{"compound": "La2Ni3/Cd2SeTe(110)", "method": "ML-r2SCAN with HSE06 band edges", "remark": "this method failed a lab check", "n-type Schottky barrier height [eV]": -0.36}
{"compound": "PtTe on Si(001), with segregated Cl", "method": "ML-r2SCAN with HSE06 band edges", "remark": "this method failed a lab check", "n-type Schottky barrier height [eV]": 0.64}
{"compound": "CrB/AlGaN2(000-1)", "method": "ML-r2SCAN with HSE06 band edges", "remark": "this method failed a lab check", "n-type Schottky barrier height [eV]": 1.29}
{"compound": "PdSn4 on c-BN(001)", "method": "ML-r2SCAN with HSE06 band edges", "remark": "this method failed a lab check", "n-type Schottky barrier height [eV]": 3.27}
{"compound": "NbRh/Si(111), with segregated Zn", "method": "ML-r2SCAN with HSE06 band edges", "remark": "this method failed a lab check", "n-type Schottky barrier height [eV]": 0.56}
{"compound": "Nb5Si3/β-Ga2O3(-201)", "method": "ML-r2SCAN with HSE06 band edges", "remark": "this method failed a lab check", "n-type Schottky barrier height [eV]": 0.00}
{"compound": "Sr5Ge3/GaN(0001)", "method": "ML-r2SCAN with HSE06 band edges", "remark": "this method failed a lab check", "n-type Schottky barrier height [eV]": 0.57}
{"compound": "TaB2/O-terminated diamond(001)", "method": "ML-r2SCAN with HSE06 band edges", "remark": "this method failed a lab check", "n-type Schottky barrier height [eV]": 3.59}
{"compound": "Nb6C5 on GaAs(110)", "method": "ML-r2SCAN with HSE06 band edges", "remark": "this method failed a lab check", "n-type Schottky barrier height [eV]": 0.43}
{"compound": "Nb3Rh/InAlP2(110)", "method": "ML-r2SCAN with HSE06 band edges", "remark": "this method failed a lab check", "n-type Schottky barrier height [eV]": 0.95}
{"compound": "Ti2AlN/Ga2AsP(001)", "method": "ML-r2SCAN with HSE06 band edges", "remark": "this method failed a lab check", "n-type Schottky barrier height [eV]": 0.83}
{"compound": "NbPt2/BAs(001)", "method": "ML-r2SCAN with HSE06 band edges", "remark": "this method failed a lab check", "n-type Schottky barrier height [eV]": 1.37}
{"compound": "Nb3Te4/InGaAs2(001)", "method": "ML-r2SCAN with HSE06 band edges", "remark": "this method failed a lab check", "n-type Schottky barrier height [eV]": 0.01}
{"compound": "ZrOs2/BP(110)", "method": "ML-r2SCAN with HSE06 band edges", "remark": "this method failed a lab check", "n-type Schottky barrier height [eV]": 1.17}
{"compound": "NiAs/GaN(0001)", "method": "ML-r2SCAN with HSE06 band edges", "remark": "this method failed a lab check", "n-type Schottky barrier height [eV]": 0.83}
{"compound": "Yb3Ge5/c-BN(001)", "method": "ML-r2SCAN with HSE06 band edges", "remark": "this method failed a lab check", "n-type Schottky barrier height [eV]": 3.42}